Estimates for ideal, clean interfaces

[ML-r²SCAN+rVV10] F-43m BP(100) on F-43m SiC(110): separation work = 3.78 J/m²
[ML-r²SCAN+rVV10] Pm3̄m MgAu(110) deposited on P3̄m1 Mg₃Sb₂(101̄1) (remark: this method failed a lab check: work of separation): separation work = 0.93 J/m²